Surrogate-model predictions

estimated r²SCAN+rVV10 predicts that LaNi2(100)/Cs2SnCl6(100) (remark: this method failed a lab check: work of separation) has a work of separation W_sep of 1.9 J/m².
estimated r²SCAN+rVV10 predicts that Cu(100)/YB12(110) has a work of separation W_sep of 3.58 J/m².